Learned estimates of DFT results for known or invented materials.

Task: estimate the ML-DFT (r2SCAN) result for tetragonal CuGaSnS₄ (copper gallium tin sulfide) (space group I4̄).
Answer: electronic permittivity by r2SCAN 7.13

Q: What does ML-hybrid DFT (HSE06) give for orthorhombic CsPd₂F₅ (cesium palladium fluoride) (space group Imma)?
A: The electronic permittivity is 2.83.